Surrogate-model predictions

hexagonal Ti(0001)/cubic HfB12(110) junction by ML-predicted r2SCAN+rVV10 -> work of separation 6.03 J/m²